Predictions of a model fitted to DFT for real and hypothetical materials (not calculations)

Ti2N on GaN(0001) by ML-r²SCAN with HSE06 band edges (remark: this method failed a lab check) -> electron injection barrier 0.71 eV